Approximate values: calculated results with some random noise added.

The approximate r2SCAN+rVV10 with HSE06 band edges value of the hole barrier for InSe(0001) [P$\bar{6}$m2] covered by IrGe(101) (remark: this method failed a lab check: a barrier's change between two metals on one substrate) is 1.10 eV.
For Ba$_3$GeO(010) covered by Pd$_4$S(100) (remark: this method failed a lab check: a barrier's change between two metals on one substrate), the approximate r2SCAN+rVV10 with HSE06 band edges hole barrier is about -0.61 eV.
Estimated hole barrier for Si(111) contacted by RhSi, with interfacial W (remark: this method failed its lab check) (approximate r2SCAN with HSE06 band edges): about 0.66 eV.
Turning to Ag on β-Ga2O3(010) (remark: this method failed its lab check), the approximate r2SCAN with HSE06 band edges hole barrier amounts to 2.4 eV.
Q: What is the approximate r2SCAN+rVV10 with HSE06 band edges hole barrier for TlInSe$_2$(100) covered by CoGa(111) (remark: this method failed a lab check: a barrier's change between two metals on one substrate)? A: 0.6 eV.
Using approximate r2SCAN+rVV10 with HSE06 band edges, we find that the hole barrier for Tl$_2$O(0001) covered by LaMg$_3$(111) (remark: this method failed a lab check: a barrier's change between two metals on one substrate) is about 1.92 eV.
The hole barrier for amorphous Hf0.6P0.4O1.6N0.4 on 4H-SiC (remark: a learned potential made the glass), according to approximate r2SCAN with hybrid band edges, is 1.59 eV.
Going by approximate r2SCAN with HSE06 band edges, the hole barrier for Y5Ge3 on Ge(111) should be about 0.5 eV.
System: P63/mmc Ti3Al(0001) on R-3m Bi2Te3(0001) (remark: this method failed a lab check: a barrier's change between two metals on one substrate); functional: approximate r2SCAN+rVV10 with HSE06 band edges; hole barrier: about 1.5 eV.
The approximate r2SCAN+rVV10 with HSE06 band edges functional places the hole barrier for CaZn$_2$As$_2$(0001) covered by YB$_4$(100) (remark: this method failed a lab check: a barrier's change between two metals on one substrate) at about 0.96 eV.
We report the approximate r2SCAN with HSE06 band edges hole barrier for 6H-SiC(0001) contacted by Mo$_3$S$_4$ (remark: this method failed its lab check) as 1.83 eV.
